Output of a DFT surrogate for materials that may not exist (not first-principles results)

When BaY3Mn12Ni2O21 (C2) is calculated with ML-r²SCAN+U, the hole eff. mass is 4.5 m0. When Ba2MnTe3 (Pnma) is calculated with ML-r²SCAN+rVV10, the hole eff. mass is 1.93 m0. When SrMg2ZnF8 (P2/m) is calculated with ML-r2SCAN, the hole eff. mass is 8.7 m0. When Na4SrBr6 (Cmcm) is calculated with ML-r²SCAN+rVV10, the hole eff. mass is 2.51 m0. When LiMg2GaSe4 (I-42m) is calculated with ML-r²SCAN+rVV10, the hole eff. mass is 1.27 m0. We ran ML-r²SCAN+rVV10 on SnSi2Te6 (C2/c) and found that its hole eff. mass is 0.64 m0. When La6Ti2Cr2Fe3Pd3O25 (P1) is calculated with ML-r²SCAN+U, the hole eff. mass is 6.1 m0. We ran ML-r²SCAN+U+rVV10 on Cr2Cd3CoBr12 (P-1) and found that its hole eff. mass is 5.7 m0. When Rb6CaF8 (R-3) is calculated with ML-r²SCAN+rVV10, the hole eff. mass is 24.9 m0. When Cs2MgZnP2 (Ibam) is calculated with ML-r²SCAN+rVV10, the hole eff. mass is 0.95 m0. We ran ML-r²SCAN+rVV10 on CuMgCl4 (P21/c) and found that its hole eff. mass is 6.5 m0. When LiAgSrBr4 (Imma) is calculated with ML-r²SCAN+rVV10, the hole eff. mass is 2.27 m0. When Ba2OTe (Pnma) is calculated with ML-r²SCAN+rVV10, the hole eff. mass is 1.03 m0. When Cs2Pd(NO2)2I2 (Cmce) is calculated with ML-r2SCAN, the hole eff. mass is 1.85 m0. We ran ML-r2SCAN on Dy3CrS6 (Pnnm) and found that its hole eff. mass is 0.83 m0. When Tl2Na2CdBr6 (C2/m) is calculated with ML-r²SCAN+rVV10, the hole eff. mass is 1.13 m0. When ordered Ga0.2Al0.8Sb (Cmc2_1) is calculated with ML-r²SCAN+rVV10, the hole eff. mass is 0.42 m0. When LaZr3NbPb9O19 (P21) is calculated with ML-r²SCAN+rVV10, the hole eff. mass is 1.63 m0. When La2Mg3Cu5Te6Se6O36 (P-1) is calculated with ML-r²SCAN+U, the hole eff. mass is 16.4 m0. When Li2PaCl6 (P4_2/mnm) is calculated with ML-r2SCAN, the hole eff. mass is 48 m0. We ran ML-r²SCAN+rVV10 on Sr3Sn2Br10 (Cmc2_1) and found that its hole eff. mass is 1.84 m0. When K2TlCrCl6 (P-3m1) is calculated with ML-r²SCAN+U+rVV10, the hole eff. mass is 2.15 m0. We ran ML-r2SCAN on K2Mg2AsP (P4mm) and found that its hole eff. mass is 0.92 m0. When AuTiF6 (C2/m) is calculated with ML-r²SCAN+U, the hole eff. mass is 14.0 m0.